# Properties predicted by machine learning for real and hypothetical materials

Ce$_{2}$CrS$_{6}$ (Immm) by ML-r²SCAN => magnetization M 0.03 Bohr magnetons per atom
HfTi$_{2}$O$_{6}$ (C2/c) by ML-HSE => magnetization M 0.00 Bohr magnetons per atom
In$_{4}$Hg$_{3}$Te$_{16}$As$_{3}$Pb$_{2}$ (P$\bar{1}$) by ML-r2SCAN+rVV10 => magnetization M 0.00 Bohr magnetons per atom
LaZn$_{2}$Si$_{2}$ (C2/m) by ML-r2SCAN+rVV10 => magnetization M 0.00 Bohr magnetons per atom
SrSc5Hf3 (P63/mcm) by ML-r²SCAN => magnetization M 0.00 Bohr magnetons per atom
Li$_{3}$Cu$_{2}$Ag$_{4}$P$_{6}$ (Cmcm) by ML-r²SCAN => magnetization M 0.00 Bohr magnetons per atom
Eu$_{2}$Pd$_{2}$In (C2/c) by ML-r²SCAN => magnetization M 2.32 Bohr magnetons per atom
Ni$_{11}$Pt$_{2}$Rh$_{2}$Au$_{8}$ (Cm) by ML-r²SCAN => magnetization M 0.47 Bohr magnetons per atom